Machine-learning estimates, not calculations

At the ML-predicted r2SCAN+rVV10 level, TeO$_{3}$ (01-12) (R-3c) grown on ZrO$_{2}$ (100) (Pca2$_{1}$) shows a work of separation per unit area of 2.6 J/m2.
According to ML-predicted r2SCAN+rVV10, LaCd (111) (Pm-3m) grown on CoSn$_{2}$ (100) (I4/mcm) has a work of separation per unit area of 2.59 J/m2.
At the ML-predicted r2SCAN+rVV10 level, La$_{2}$O$_{3}$ (0001) (P-3m1) grown on SrGeTeO$_{6}$ (0001) (P312) shows a work of separation per unit area of 0.87 J/m2.
At the ML-predicted r2SCAN+rVV10 level, Lu (10-10) (P6$_{3}$/mmc) grown on Cu (100) (Fm-3m) shows a work of separation per unit area of 3.28 J/m2.
At the ML-predicted r2SCAN+rVV10 level, Pm-3m TmIn3(110) on Pm-3m MgAu(110) shows a work of separation per unit area of 1.78 J/m2.
According to ML-predicted r2SCAN+rVV10, Bi$_{2}$Ir$_{2}$O$_{7}$ (100) (Fd-3m) grown on ZnS (100) (F-43m) (remark: this method failed a lab check: work of separation) has a work of separation per unit area of 1.86 J/m2.
According to ML-predicted r2SCAN+rVV10, P4/mbm V3B2(100) on C2/m Ga2O3(100) (remark: this method failed a lab check: work of separation) has a work of separation per unit area of 2.74 J/m2.
According to ML-predicted r2SCAN+rVV10, La (0001) (P6$_{3}$/mmc) grown on Pb (111) (Fm-3m) has a work of separation per unit area of 1.71 J/m2.
According to ML-predicted r2SCAN+rVV10, Cr (100) (Im-3m) grown on La (100) (Fm-3m) has a work of separation per unit area of 2.12 J/m2.
According to ML-predicted r2SCAN+rVV10, HoRh (110) (Pm-3m) grown on Ag (110) (Fm-3m) has a work of separation per unit area of 2.32 J/m2.
At the ML-predicted r2SCAN+rVV10 level, YP (100) (Fm-3m) grown on Ni$_{3}$P (100) (I-4) shows a work of separation per unit area of 2.31 J/m2.
At the ML-predicted r2SCAN+rVV10 level, ZnV$_{2}$O$_{6}$ (001) (C2/m) grown on Al$_{2}$O$_{3}$ (0001) (R-3c) shows a work of separation per unit area of 1.22 J/m2.
According to ML-predicted r2SCAN+rVV10, CaAg (001) (Cmcm) grown on WC (10-11) (P-6m2) has a work of separation per unit area of 2.43 J/m2.
At the ML-predicted r2SCAN+rVV10 level, SrN$_{2}$O$_{6}$ (110) (Pa-3) grown on RbNdO$_{2}$ (10-14) (R-3m) shows a work of separation per unit area of 0.69 J/m2.
According to ML-predicted r2SCAN+rVV10, Ba$_{2}$ZnN$_{2}$ (101) (I4/mmm) grown on NiF$_{2}$ (110) (P4$_{2}$/mnm) has a work of separation per unit area of 0.62 J/m2.
At the ML-predicted r2SCAN+rVV10 level, Hf (10-10) (P6$_{3}$/mmc) grown on PtGe$_{2}$ (101) (Pnnm) shows a work of separation per unit area of 3.56 J/m2.
At the ML-predicted r2SCAN+rVV10 level, TiB (101) (Pnma) grown on NiB (010) (Cmcm) shows a work of separation per unit area of 4.15 J/m2.
At the ML-predicted r2SCAN+rVV10 level, Pm-3m Ti3InN(100) on Fm-3m Li3Sb(100) (remark: this method failed a lab check: work of separation) shows a work of separation per unit area of 1.54 J/m2.
At the ML-predicted r2SCAN+rVV10 level, Sc$_{3}$InN (100) (Pm-3m) grown on TiC (100) (Fm-3m) shows a work of separation per unit area of 3.79 J/m2.
According to ML-predicted r2SCAN+rVV10, Cmcm Zr3AlN(001) on P-3m1 Cs2PtC2(10-10) (remark: this method failed a lab check: work of separation) has a work of separation per unit area of 1.15 J/m2.
According to ML-predicted r2SCAN+rVV10, Au (001) on top of rutile-type SiO$_{2}$ (100) (remark: this method failed a lab check: a work of adhesion's change between two substrates) has an interface separation energy of 0.4 J/m2.
According to ML-predicted r2SCAN+rVV10, C (111) (Fd-3m) grown on Ca$_{2}$Sn (100) (Pnma) has a work of separation per unit area of 1.88 J/m2.
At the ML-predicted r2SCAN+rVV10 level, CaMg$_{2}$Bi$_{2}$ (0001) (P-3m1) grown on RbSmS$_{2}$ (0001) (R-3m) shows a work of separation per unit area of 0.22 J/m2.
At the ML-predicted r2SCAN+rVV10 level, P63/mmc La(0001) on F-43m BP(111)B (remark: this method failed a lab check: work of separation) shows a work of separation per unit area of 3.15 J/m2.